Properties predicted by machine learning (not simulated directly):

Formula, Symmetry, Case, Method, Remark, Result
monoclinic SnTb5Te5, Cm, -, ML-r2SCAN+rVV10, 4f levels left out, estimated band gap 0.00 eV
orthorhombic Dy2PuRe2B12Os, Cmmm, -, ML-r²SCAN, -, bulk modulus 237 GPa
cubic Ir2Hf, Fd-3m, -, ML-r²SCAN, -, estimated band gap 0.00 eV
palladium (Pd), -, single hafnium impurity atom, ML-r²SCAN, -, heat of solution from its element -3.78 eV
tetragonal U4Ca2P5, I4/mmm, -, ML-r²SCAN, -, formation energy -1.29 eV per atom
triclinic Ga3Zn3Ca2N7, P-1, -, ML-r²SCAN, -, bulk modulus 141 GPa
orthorhombic Zn3Cs2Te4, Ibam, -, an ML model of an optimally tuned hybrid with spin-orbit coupling, -, estimated band gap 3.10 eV
monoclinic CaGe, Cc, -, ML-PBEsol + spin-orbit coupling, -, phonon-limited resistivity at 300 K 59 μΩ cm